Estimated by a model fitted to DFT

BeO (P63mc), C migration by the vacancy mechanism, wurtzite, on O's site, paired with a vacancy of O, charge 0 by ML-predicted r2SCAN => activation energy for migration 3.31 eV
cassiterite (SnO2), Ge on the Sn site next to Te in place of one O atom by ML-estimated HSE06 => complex binding energy, Ge_Sn(0) + Te_O(0) → Ge_Sn–Te_O(0) 0.53 eV
rhombohedral YOF, Na in interstitial configuration carrying total charge +1 by ML-estimated r2SCAN => migration barrier 1.4 eV
ferroelectric orthorhombic HfO2, Y on the Hf sublattice and the In_Hf substitutional defect side by side by ML-HSE06 => charge-conserving binding energy for In_Hf(+1) + Y_Hf(0) → In_Hf–Y_Hf(+1) 0.76 eV